Estimates, from a fitted model

# ML-estimated band gap [electron volts]; ML-estimated thermal conductivity [W m⁻¹ K⁻¹]; ML-estimated highest optical phonon frequency [cm⁻¹]; ML-estimated compression modulus [GPa]; ML-estimated shear modulus [GPa]
Cd0.99Sn0.01S | 2.46 10.2 290 60 17.3
Cs0.06Rb0.94EuBr3 (cesium rubidium europium bromide) (space group No. 62) | 2.96 0.74 160 17.4 8.2
GaCdAsS (space group No. 160) | 1.65 6.9 320 68 30.2
Hf0.08Zr0.92S3 (hafnium zirconium sulfide) | 2.02 4.46 530 45.1 26.4
VAgSe2O7 | 2.43 1.38 950 41.3 27.6
CsAgHfO3 | 3.33 1.28 700 67 26.4
ZnAlNi3O7 (zinc aluminum nickel oxide) | 1.00 4.84 690 193 63
Cs3LiMo2O8 | 4.49 1.28 930 23.9 11.6